None of the values below was calculated or measured; each is a machine-learned estimate of what the named method would yield. Some random noise has been added.

If you need the neutral binding energy (referenced to the two isolated neutral defects, positive if pairing is favoured) for a pair of adjacent defects in α-Al2O3 comprising the Sc_i defect and an interstitial F atom, surrogate HSE06 gives 6.7 eV.
Estimated interfacial dopant segregation energy for Sb on the Si sublattice at an interface site in the TiPt8/SiGe(110) stack (remark: an idealized interface) (surrogate r2SCAN): about -1.0 eV.
Going by surrogate HSE06, the neutral-pair binding energy for F substituting for Ge in the first coordination shell of Na at a site normally held by Ge in SiGe, ordered as zinc blende (the real alloy is random) should be about 3.22 eV.
With the surrogate r2SCAN functional, the solute segregation energy (energy with the dopant at its preferred interface site less that with it in the semiconductor) for the Zr_i defect at the buried interface of BeAu-covered Si(001) (remark: an idealized interface) works out to about -2.4 eV.
For the binding energy (separated minus paired, all defects neutral) of S at an interstitial site immediately neighbouring W at a site normally held by Ge in quartz-type GeO2, surrogate HSE06 yields about 2.1 eV.
The value we adopt for the surrogate r2SCAN segregation energy (energy change on moving the dopant from inside the semiconductor to its most stable interface site) of S at an interstitial site at the plane of contact between NbSi2 (CrSi2 type) and SiGe(110) (remark: an idealized interface) is -2.5 eV.
Surrogate r2SCAN predicts the bulk-to-interface segregation energy for the Ni3Sn4/Ge(110) interface with one N atom in place of a host Ge atom (remark: an idealized interface) to be -0.99 eV.
The film-substrate work of separation (including relaxation, with the impurity remaining on the surface where it is more stable) that surrogate r2SCAN assigns to the TiAl(101)/LiCl(110) (rock salt structure) interface after the addition of H at an areal density of 2.7 nm^-2 (remark: not checked against measurements) is 0.55 J/m2.
For the neutral complex binding energy of the nearest-neighbour configuration of an interstitial Pd atom and Cu at an interstitial site in wurtzite BeO, surrogate HSE06 yields 1.7 eV.
